Estimates from a network trained on simulations for possibly hypothetical materials.

ML-RPBE predicts that the (1 0 0) surface of cubic MgCr₂Se₄ (magnesium chromium selenide) in Fd-3m has a *OH adsorption energy ΔE from RPBE of 0.19 eV.
ML-r2SCAN+rVV10 predicts that a P-3m1 Sc₂C(0001)/F-43m ThNiSn(110) stack, coincidence cell 2 (remark: this method failed a lab check) has a work of separation of 2.38 J/m².
ML-r2SCAN+rVV10 predicts that the LaInO₃(100)/Cu(111) interface (remark: this method failed a lab check) has a work of separation of 1.37 J/m².
ML-r2SCAN gives the (130) surface of SrHf4N6 in Cmcm an ionization potential (IP) of 3.54 eV.
ML-r2SCAN+rVV10 with HSE06 band edges predicts that P6/mmm HfB2(11-20) on P63/mmc MoSe2(0001) (remark: this method failed a lab check) has an n-type SBH of 0.47 eV.
ML-r2SCAN predicts that a TiAl/GaP(001) Schottky junction has an interface energy per unit area of 0.09 J/m².
ML-r2SCAN gives the (1 5 0) surface of orthorhombic KSc₆Zr₂N₉ (potassium scandium zirconium nitride) in Cmmm (from the bulk band edges) an ionization potential (IP) of 3.42 eV.
ML-r2SCAN with HSE06's shift gives glassy Si–Al–O–N (24.9 at.% Si, 16.6 at.% Al, 25.7 at.% O and 32.7 at.% N) (remark: a learned potential made the glass; this method failed a lab check) a predicted Tauc optical gap of 4.99 eV.
ML-r2SCAN predicts that La2PtIn4 in Amm2 has a predicted VBM–CBM gap of 0.00 eV.
ML-r2SCAN+rVV10 predicts that the (2 1 1) surface of tetragonal CuCd₂AlTe₄ (copper cadmium aluminum telluride) in I-42m has a surface formation energy of 0.50 J/m².
ML-r2SCAN with HSE06's shift predicts that glassy Hf₁₇.₄Ta₁₃.₇O₆₈.₉ (remark: a learned potential made the glass; this method failed a lab check) has a predicted Tauc optical gap of 4.86 eV.
ML-r2SCAN gives Cs2Sr3XeF12 in C2/c an electron band mass of 12.4 mₑ.
ML-r2SCAN with hybrid band edges gives an amorphous SiN₀.₁₉O₁.₇₁/ML MoTe₂ stack (remark: a learned potential made the glass; this method failed a lab check) a conduction-band offset ΔEc (insulator relative to the semiconductor) of 2.32 eV.
ML-r2SCAN+rVV10 predicts that glassy B–Y–O–N (23.2 at.% B, 22.3 at.% Y, 27.3 at.% O and 27.3 at.% N) (remark: a learned potential made the glass) has a formation energy per atom of -2.32 eV/atom.
ML-r2SCAN predicts that tetragonal intermetallic CaHfBeZn₉ in I4/mcm has a formation enthalpy of -0.19 eV/atom.
ML-r2SCAN and r2SCAN+rVV10 predicts that monoclinic Al₄SnSe₇ (aluminum tin selenide) in Pc has a high-frequency dielectric constant of 5.74.
ML-r2SCAN+rVV10 gives a neutral Cs vacancy in CsIn5O7 in P21/m (Cs-rich) a formation energy of 3.65 eV.
ML-r2SCAN+U predicts that monoclinic Fe₂Co₃Cu₂F₁₄ (iron cobalt copper fluoride) in Cc has an incompressibility of 96 GPa.
ML-r2SCAN+rVV10 predicts that the Bi₂O₃(−101)/CuPd(110) interface (remark: this method failed a lab check) has a work of separation of 1.06 J/m².
ML-r2SCAN gives orthorhombic chromium ditelluride (CrTe₂) in Cmc2₁ a plasma frequency of 2.91 eV.
ML-r2SCAN gives orthorhombic C₂₂H₃₂N₆O₆ in Pna2₁ an incompressibility of 12.7 GPa.
ML-PBEsol predicts that tetragonal Mn₃GaSi₄ (manganese gallium silicide) in P4/mmm has an incompressibility of 206 GPa.
ML-RPBE predicts that the (110) surface of ScTaRuRh in F-43m has an adsorption energy of atomic nitrogen at the GGA-RPBE level of -1.58 eV.
ML-r2SCAN gives a tetragonal intermetallic Th₂Au(1 1 0) slab in I4/mcm a WF of 3.14 eV.